Machine-learning estimates, not calculations

We ran ML-estimated HSE06 on B on Ga's site next to Ni on Ga's site in hexagonal GaN and found that its binding energy (positive if they attract) (Fermi level at the valence band's top) is 0.26 eV.
When a nearest-neighbor pair of tin substituting for germanium and palladium substituting for silicon in SiGe, ordered as zinc blende (the real alloy is random) is calculated with ML-HSE06, the binding energy of the pair in charge state -1 is 0.19 eV.
When Na on Al's site next to Na on Al's site in α-Al2O3 is calculated with ML-predicted HSE06, the binding energy for Na_Al(0) + Na_Al(0) → Na_Al–Na_Al(0) is 1.9 eV.
When a complex of an O atom occupying a Si site and a Cl interstitial in diamond cubic Si is calculated with surrogate HSE06 (remark: shallow levels aren't counted), the transition level above valence band (+1/0) is 0.66 eV.
When Y on Zr's site next to interstitial Fe in HfZrO4 (space group Pc) (an ordered alloy) is calculated with ML-predicted HSE06 (remark: shallow levels aren't counted), the energy of the 0/-1 transition above the valence band top is 3.81 eV.
When a nearest-neighbor pair of a vacancy on the Ga site and a W_Ga substitution in zinc-blende GaAs (space group F-43m) is calculated with surrogate HSE06 (remark: shallow levels aren't counted), the ε(0/-1) above the valence band maximum is 0.78 eV.
We ran estimated HSE06 on a La_Si substitution next to an extra, interstitial Ni atom in hafnon, HfSiO4 (remark: shallow levels aren't counted) and found that its +2/+1 thermodynamic level below the CBM is 5.82 eV.
When the K_i defect directly beside K substituting for Hf in m-HfO2 is calculated with ML-estimated HSE06, the fixed-charge binding energy (q = +1) is 0.5 eV.
When Cl_int in charge state -1 in Ge (space group Fd-3m) (diamond-cubic) is calculated with ML-predicted HSE06, the kinetic barrier to long-range diffusion is 1.31 eV.
We ran surrogate HSE06 on the B_Ca-Li_i pair in CaF2 (space group Fm-3m) and found that its binding energy in the neutral charge state is 3.13 eV.
We ran ML-estimated HSE06 on the nearest-neighbour configuration of Zn on the Si sublattice and the N monovacancy in β-Si3N4 (space group P63/m) and found that its complex binding energy, Zn_Si(-1) + v_N(+3) → Zn_Si–v_N(+2) is 3.1 eV.
We ran ML-estimated HSE06 on a complex of lithium in place of one molybdenum atom and a missing sulfur atom in molybdenite (MoS2) (space group P63/mmc) and found that its binding energy for Li_Mo(-2) + v_S(0) → Li_Mo–v_S(-2) is 1.24 eV.
When interstitial H next to interstitial vanadium (V, which isn't a vacancy) in BN (space group F-43m) is calculated with surrogate DFT-HSE06, the binding energy (positive if they attract) (Fermi level at the conduction band's bottom) is 1.19 eV.
We ran estimated r2SCAN on La on interstitial sites in charge state +3 in bixbyite Sc2O3 and found that its activation energy for migration is 2.24 eV.
We ran ML-predicted HSE06 on one P atom in place of a host O atom directly beside the K interstitial in hexagonal La2O3 (remark: shallow levels aren't counted) and found that its E(+4/+2) − E_VBM is 2.27 eV.
We ran ML-predicted HSE06 on a single Sn atom replacing C next to interstitial Na in 4H-SiC (space group P63mc) and found that its binding energy of the pair in charge state +2 is 0.02 eV.
When the Mg_Zn-V_Zn pair in zinc-blende ZnSe (space group F-43m) is calculated with ML-estimated HSE06 (remark: shallow levels aren't counted), the transition level above valence band (+1/0) is 0.03 eV.
We ran surrogate HSE06 on Ba substituting for La paired with a missing La atom in rhombohedral LaAlO3 and found that its neutral binding energy is 0.95 eV.
We ran ML-predicted r2SCAN on S_O bound to a nearest-neighbour O vacancy in the +2 charge state in ZrSiO4 (zircon-type) and found that its migration barrier is 2.45 eV.
When Pt migration by the interstitial mechanism in ZrO2 (space group P42/nmc) (tetragonal, charge +2) is calculated with ML-estimated HSE06, the hopping barrier for long-range diffusion is 2.28 eV.
We ran surrogate r2SCAN on interstitially diffusing Co in charge state +1 in LiTaO3 (rhombohedral) and found that its migration enthalpy is 1.43 eV.
When B at a W site next to Si at a W site in 2H-WSe2 is calculated with ML-predicted HSE06 (remark: shallow levels aren't counted), the ε(0/-1) − E_V is 0.27 eV.
We ran ML-estimated HSE06 on the Fe_Zn-Ti_Ga complex in InGaZnO4 (space group P2/m) (an ordered alloy) (remark: shallow levels aren't counted) and found that its E_C − ε(+2/+1) is 1.22 eV.
We ran ML-predicted r2SCAN on the -4 state of Mn on the In site paired with a In vacancy in In2O3 (bixbyite) and found that its migration barrier is 1.9 eV.